In0.125Al0.375Ga0.5As0.125P0.875/Al0.8125Ga0.1875As0.125P0.875 (substrate: AlAs0.75P0.25(001)) / ML-HSE06+SOC (remark: this method failed a lab check) / CBO (second layer relative to the first layer) -0.27 eV
MgBe12C5N2 [I-4m2], interstitial hydrogen / an ML model of the study of a defect (r2SCAN+rVV10, against HSE06's band edges) (remark: further charges may be stable) / formation energy of the defect with the Fermi level at mid-gap, under growth conditions that favour it 2.56 eV
Zn0.875Hg0.125Te/Al0.6875Ga0.3125As0.4375Sb0.5625 (substrate: Zn0.5Cd0.5Te(001)) / ML-HSE06+SOC (remark: this method failed a lab check) / VBO (first layer relative to the second layer) -0.25 eV
Nb3Ti2CrAs3 [I4/mmm], (001) surface / ML-PBEsol / E_surf 1.49 J/m^2
GdTeI3O12 [P21/c] / ML-HSE06 / predicted band gap 4.30 eV
Sn(110) [I41/amd] on a CuS(0001) [P63/mmc] substrate / ML-r2SCAN+rVV10 (remark: this method failed a lab check) / ideal work of separation 1.14 J/m^2
Pt9In2Mg [P4/mmm] / ML-r2SCAN / predicted band gap 0.00 eV
Sr2Si3GeP3Ru9Pt7 [R3m] / ML-r2SCAN / unscreened plasma frequency 2.80 eV
Ge8Sb23Te69 glass / ML-r2SCAN with HSE06's shift (remark: a learned potential made the glass; this method failed a lab check) / predicted E_g (Tauc) 0.55 eV
BL TiSeO3 / ML-r2SCAN+rVV10 (remark: this method failed a lab check) / W_sep 0.371 J/m^2
Al2B4Sb3S4 [C2/c], carriers: electrons / ML-HSE06 with spin-orbit coupling where it matters, over all directions / effective mass of electrons 0.49 mₑ
interface between Cr(110) and WSi2(110) / ML-r2SCAN+rVV10 (remark: this method failed a lab check) / ideal work of separation 4.52 J/m^2